Machine-learning estimates, not calculations

formula, space group, case, theory, result
α-Al2O3, R-3c, interstitial Cu next to interstitial O, ML-hybrid DFT (HSE06), E_b for (Cu_i–O_i)^{•••} from Cu_i^{••} + O_i^{•} (energy cost of separating the pair) -0.05 eV
ZnSe, -, "tungsten interstitial migration, charge state 0", estimated hybrid DFT (HSE06), migration barrier 1.24 eV